Approximate values from a learned model (not first-principles results):

| formula | symmetry | case | method | remark | result |
|---|---|---|---|---|---|
| GaAs(110) (F-43m)/Pb2OClF(010) (Cmme) | - | - | ML-r2SCAN+rVV10 with HSE06 band edges | - | valence band lineup (GaAs measured from Pb2OClF) 2.3 eV |
| crystalline PbWC2 gate on a-ZrO2 | - | - | ML-r2SCAN meta-GGA | a learned potential made the glass | unrelaxed work of separation 0.8 J/m2 |
| Mn4C3 | R-3m, no. 166 | - | ML-r2SCAN meta-GGA | - | shear modulus G 117 GPa |
| Bi2Si3O9 | P63/m, no. 176 | Si-site P | ML-DD-RSH-CAM | further charges may be stable | (0/1−) acceptor level above the valence band 5.9 eV |
| Dy2W4O15 (100) surface | P21/c, no. 14 | - | an ML model of the study of adsorption in HSE06 (starting from r2SCAN's structures) | - | HSE06 ΔE_ads(O) 3.6 eV |
| V3Zr gate on a-Al2O3 | - | - | ML-r2SCAN meta-GGA | a learned potential made the glass | unrelaxed work of separation 3.4 J/m2 |
| GaCsN2 | P-6m2, no. 187 | - | ML-HSE06 with spin-orbit coupling where it matters, over all directions | - | average electron effective mass 0.4 m_e |
| junction between BaTiO3 and LaxBi1−xInO3 (x = 0.5) on a (001) NdScO3 substrate | - | - | an ML model of a dielectric-dependent hybrid + SOC | this method failed a lab check | conduction band lineup (La0.5Bi0.5InO3 measured from BaTiO3) 1.4 eV |
| Sc2CoO4 | Cmce, no. 64 | - | ML-r2SCAN meta-GGA | without LO-TO splitting | top zone-centre optical mode 672 cm-1 |
| VB on a β-Ga2O3(-201) substrate | - | - | ML-r2SCAN with HSE06 band edges | this method failed a lab check | n-SBH -0.2 eV |
| MgSc2F8 | I-42m, no. 121 | - | ML-r2SCAN meta-GGA | - | high-frequency dielectric constant ε_∞ 2.4 |
| film of a-Sn0.7Nb0.3O2.15 on monolayer MoSe2 | - | - | ML-r2SCAN with hybrid band edges | a learned potential made the glass; this method failed a lab check | conduction band offset (CBO, Sn0.7Nb0.3O2.15 relative to MoSe2) -0.9 eV |